Estimates from a network trained on simulations for possibly hypothetical materials.

[ML-r²SCAN+rVV10] Rb2Y6ThHf3O18 (P21/m): hole eff. mass = 5 m_e
[ML-r²SCAN] CuMn(SeO₄)₂ (Cmcm, no. 63): hole eff. mass = 4 m_e
[ML-r²SCAN] BaPaTaO₆ (P312, no. 149): hole eff. mass = 2.5 m_e
[ML-r²SCAN] ordered Cu₃I₀.₅Br₀.₅O₄ (Fm-3m, no. 225): hole eff. mass = 1.8 m_e